A fitted model's guesses for possibly hypothetical materials (not first-principles results)

Task: estimate the ML-r2SCAN with HSE06's shift result for amorphous arsenic-antimony-selenium (9 at.% As, 22 at.% Sb and 69 at.% Se) (remark: a learned potential made the glass; this method failed a lab check).
Answer: predicted band gap energy by the Tauc method 1.3 eV

Q: What does ML-r2SCAN with HSE06's shift give for amorphous germanium-tellurium-sulfur (27 at.% Ge, 46 at.% Te and 27 at.% S) (remark: a learned potential made the glass; this method failed a lab check)?
A: The predicted band gap energy by the Tauc method is 0.8 eV.

Task: estimate the ML-r2SCAN with HSE06's shift result for glassy 86.4HfO2–10.8Lu2O3–2.8La2O3 (mol%) (remark: a learned potential made the glass; this method failed a lab check).
Answer: predicted band gap energy by the Tauc method 5.5 eV

Q: What does ML-r2SCAN with HSE06's shift give for amorphous Hf₂₇Sc₇.₆O₆₅.₄ (remark: a learned potential made the glass; this method failed a lab check)?
A: The predicted band gap energy by the Tauc method is 5.5 eV.

Q: What does ML-r2SCAN with HSE06's shift give for amorphous germanium-tellurium-sulfur (14 at.% Ge, 59 at.% Te and 27 at.% S) (remark: a learned potential made the glass; this method failed a lab check)?
A: The predicted band gap energy by the Tauc method is 0.7 eV.

Q: What does ML-r2SCAN with HSE06's shift give for amorphous In₂₆.₄Te₁₁.₃O₆₂.₃ (remark: a learned potential made the glass; this method failed a lab check)?
A: The predicted band gap energy by the Tauc method is 2.8 eV.

Task: estimate the ML-r2SCAN with HSE06's shift result for amorphous Si₁₈.₈B₁₃Al₄.₃O₆₃.₈ (remark: a learned potential made the glass; this method failed a lab check).
Answer: predicted band gap energy by the Tauc method 7.7 eV

Q: What does ML-r2SCAN with HSE06's shift give for amorphous Hf71Si23Cr6 oxide (remark: a learned potential made the glass; this method failed a lab check)?
A: The predicted band gap energy by the Tauc method is 4.7 eV.

Task: estimate the ML-r2SCAN with HSE06's shift result for amorphous Sb34Te16Se50 (remark: a learned potential made the glass; this method failed a lab check).
Answer: predicted band gap energy by the Tauc method 1.1 eV

Task: estimate the ML-r2SCAN with HSE06's shift result for amorphous Zr₂₇Si₅.₃Hf₁O₆₆.₇ (remark: a learned potential made the glass; this method failed a lab check).
Answer: predicted band gap energy by the Tauc method 5.2 eV

Task: estimate the ML-r2SCAN with HSE06's shift result for amorphous Hf₂₉.₈Si₇.₅O₃₈.₉N₂₃.₈ (remark: a learned potential made the glass; this method failed a lab check).
Answer: predicted band gap energy by the Tauc method 3.7 eV

Task: estimate the ML-r2SCAN with HSE06's shift result for amorphous Hf₂₄.₃Al₈.₇Si₁.₇O₆₅.₂ (remark: a learned potential made the glass; this method failed a lab check).
Answer: predicted band gap energy by the Tauc method 5.6 eV